We used a machine-learned model to estimate what the named method would give for every value below; these are not calculations or measurements. Some random noise has been added.

Applied to the nearest-neighbour pair of the Hf_i defect and the O_i defect in SiGe, ordered as zinc blende (the real alloy is random), ML-HSE06 gives the pair dissociation energy (energy needed to split the neutral pair into isolated neutral defects) as 1.1 eV.
As for an overlayer of Fe(110) on rutile-type ZnF2(110) with a sheet density of 1.1e15 P atoms per cm² at the buried interface (remark: this method failed a lab check: a work of adhesion's change between two substrates), the relaxed separation work with ML-r2SCAN+rVV10 comes out at 0.2 J/m2.
ML-r2SCAN puts the best-site segregation energy for the ZrSi/Ge(110) interface with a single Na interstitial (remark: an idealized interface) at -1.4 eV.
Note that the ML-HSE06 pair binding energy (energy of the isolated neutral defects minus that of the neutral pair) for Cd occupying one Mg site as a nearest neighbour of the La-on-Mg substitution in rock-salt MgO is 1.0 eV.
Turning to O at a site normally held by Si as a nearest neighbour of the Zr_Ge substitutional defect in SiGe (remark: all defects neutral), the ML-HSE06 pairwise binding energy amounts to 3.3 eV.
For the complex binding energy (sum of the two neutral formation energies minus that of the neutral pair) for a defect pair in 3C-SiC with the In-on-Si substitution next to one S atom in place of a host C atom, the ML-HSE06 value is 3.28 eV.
Going by ML-HSE06, the association energy (energy released on pairing, with all species neutral) for one Ru atom in place of a host In atom adjacent to an interstitial Nb atom in zinc-blende InP should be 1.7 eV.
System: interstitial Pd immediately neighbouring substitutional Ge on the Zn site in ZnS; functional: ML-HSE06; neutral complex binding energy: 1.7 eV.
Using ML-HSE06, we find that the defect-pair binding energy (all species neutral, positive for attraction) for the nearest-neighbour configuration of the Se vacancy and W on the Zn sublattice in ZnSe is 1.2 eV.
Going by ML-HSE06, the pair stabilization energy (energy saved by combining two neutral defects into a neutral complex) for the Pt_i defect in the first coordination shell of Ga on a host lattice site in C (Fd-3m) should be about 5.45 eV.
Estimated impurity-modified work of separation for NiAl(110) deposited over 13.2 Al atoms per square nanometre on TiO2-ended cubic perovskite-type SrTiO3(001) (remark: not checked against measurements) (ML-r2SCAN): about 1.5 J/m2.
According to ML-r2SCAN, the segregation energy per dopant atom for Li at an interstitial site at the buried interface of Ti3Sb-covered Si(001) (remark: an idealized interface) equals -0.65 eV.
What does ML-HSE06 give for the binding energy of an interstitial Co atom directly beside C at an interstitial site in SiGe (F-43m) (remark: all defects neutral)? about 1.1 eV.
